Surrogate-model predictions for known or invented materials (not calculations):

Within ML-r2SCAN, AgBiSF<sub>2</sub> (Cmcm) is found to have a static k value of 55.4. Within ML-r2SCAN, a neutral Zr-site vacancy in ZrSnO<sub>3</sub> (I4/m) (Zr-rich) is found to have an energy of formation of 11.39 eV. amorphous Mg<sub>0.65</sub>Al<sub>0.35</sub>O<sub>1.175</sub> was studied in ML-r2SCAN+rVV10 (remark: a learned potential made the glass), where its gravimetric density equals 2.99 g cm⁻³. a film of Rh(111) on C-terminated ζ-Fe2N-type W<sub>2</sub>C(110) was studied in ML-r2SCAN+rVV10 (remark: this method failed a lab check), where its ideal work of separation equals 4.05 J m⁻². Tc at the Y position in YBiSe<sub>3</sub> (P2<sub>1</sub>/m) was studied in ML-r2SCAN+rVV10 with HSE06 band edges (remark: further charges may be stable), where its (1+/0) level relative to the valence band maximum equals 0.46 eV. Within ML-r2SCAN+rVV10 with HSE06 band edges, the sulvanite-type Cu<sub>3</sub>TaTe<sub>4</sub>(100)/trigonal Te(10-10) heterointerface is found to have a ΔE<sub>v</sub> (Cu<sub>3</sub>TaTe<sub>4</sub> relative to Te) of -0.22 eV. Within ML-r2SCAN, LaNd2YTe6 (P-1) is found to have a conduction-band effective mass of 0.59 m_0. CsNaFeBr<sub>4</sub> (P2<sub>1</sub>) was studied in ML-r2SCAN+U+rVV10, where its conduction-band effective mass equals 29 m_0. Within ML-r2SCAN+rVV10 with HSE06 band edges, monolayer ZrS3 on ZrSiTe (remark: this method failed a lab check) is found to have a Schottky barrier Φ<sub>n</sub> of 0.29 eV. rhombohedral Ba<sub>3</sub>Nb<sub>2</sub>O<sub>8</sub>(0001) grown on rhombohedral InF<sub>3</sub>(01-12) was studied in ML-r2SCAN+rVV10 (remark: this method failed a lab check), where its ideal work of separation equals 0.29 J m⁻². the CaAu<sub>5</sub>/Si(100) interface, with segregated Te was studied in ML-r2SCAN with HSE06 band edges (remark: this method failed a lab check), where its Schottky barrier Φ<sub>n</sub> equals 0.33 eV. Within ML-r2SCAN+rVV10, Na<sub>4</sub>ZrCuAs<sub>2</sub>Se<sub>10</sub> (C2) is found to have a conduction-band effective mass of 2.58 m_0. Within ML-r2SCAN, the Ti<sub>3</sub>Rh<sub>5</sub>/Si(110) interface, with segregated Cl is found to have an interface energy per unit area of -0.23 J m⁻². Zr(0001) on TiO2(110) (rutile structure) was studied in ML-r2SCAN+rVV10 with HSE06 band edges, where its Schottky barrier Φ<sub>n</sub> equals 0.30 eV. C<sub>14</sub>H<sub>10</sub>CuI<sub>2</sub>O<sub>5</sub> (P-1) was studied in ML-HSE06, where its estimated energy band gap equals 3.21 eV. amorphous Al<sub>0.73</sub>Bi<sub>0.27</sub>O<sub>1.5</sub> was studied in ML-r2SCAN+rVV10 (remark: a learned potential made the glass), where its E equals 106 GPa. amorphous Y<sub>0.52</sub>Si<sub>0.48</sub>O<sub>x</sub>N<sub>y</sub> (N/(N+O) = 0.58) was studied in ML-r2SCAN+rVV10 (remark: a learned potential made the glass), where its E equals 132 GPa. The (110) surface of GdNi2GeC (Cmcm) was studied in ML-r2SCAN, where its workfunction equals 2.90 eV. Within ML-PBE0, LaTiNbSe<sub>6</sub> (P2<sub>1</sub>/c) is found to have a static k value of 34.8. the IrO<sub>2</sub>/Cd<sub>2</sub>SeTe(001) interface was studied in ML-r2SCAN with HSE06 band edges (remark: this method failed a lab check), where its Schottky barrier Φ<sub>n</sub> equals 0.37 eV. Within ML-HSE06, the (100) facet of SrAsO<sub>2</sub>(BO<sub>3</sub>) (Pbcm) (from the bulk band edges) is found to have an ionization energy of 8.13 eV. The (10-11) surface of AgGaO2 (P63/mmc) (from the bulk band edges) was studied in ML-HSE06, where its ionization energy equals 5.56 eV. Within ML-r2SCAN, La<sub>2</sub>GaGe<sub>2</sub> (Cmcm) is found to have an estimated energy band gap of 0.00 eV. Within ML-r2SCAN+D3, amorphous As<sub>7</sub>Ge<sub>8</sub>S<sub>85</sub> (remark: a learned potential made the glass) is found to have an estimated energy gap excluding band tails of 2.41 eV. The (001) facet of Hf<sub>2</sub>TiAl (Pmma) was studied in ML-r2SCAN, where its surface energy per unit area equals 1.82 J m⁻². the ZrSiSe/1L-ZrS<sub>2</sub> contact was studied in ML-r2SCAN+rVV10, where its unrelaxed interfacial cleavage energy equals 0.26 J m⁻². The (0001) facet of Sr<sub>28</sub>Co<sub>5</sub>PdRh<sub>2</sub>Au<sub>4</sub> (P3m1) was studied in an ML model of the study of adsorption in HSE06 (starting from r2SCAN+rVV10's structures), where its H adsorption energy (HSE06) equals -0.67 eV. Within ML-r2SCAN, Ru<sub>2</sub>MoAl (P4/mmm) is found to have an electron-phonon resistivity at 300 K of 15.5 micro-ohm cm. Within ML-r2SCAN with hybrid band edges, a Ge channel with an amorphous Al<sub>2</sub>Be<sub>2</sub>O<sub>5</sub> dielectric (remark: a learned potential made the glass; this method failed a lab check) is found to have a conduction-edge offset (Al<sub>2</sub>Be<sub>2</sub>O<sub>5</sub> relative to Ge) of 3.39 eV. amorphous Si59La35Ta6 oxide was studied in ML-r2SCAN (remark: a learned potential made the glass), where its estimated bandgap energy with band tails included equals 4.43 eV. An interstitial H atom in Au<sub>3</sub>NbTe<sub>4</sub> (P-43m) was studied in an ML model of the study of a defect (r2SCAN+rVV10, against HSE06's band edges) (remark: further charges may be stable), where its defect formation energy for a midgap Fermi level, minimized over the allowed atomic chemical potentials equals 1.48 eV. Within ML-r2SCAN+rVV10 with HSE06 band edges, P4/mmm K2PdCl4(111) on R-3c Cr2O3(10-11), fit 2 is found to have a ΔE<sub>v</sub> (K<sub>2</sub>PdCl<sub>4</sub> relative to Cr<sub>2</sub>O<sub>3</sub>) of -0.49 eV.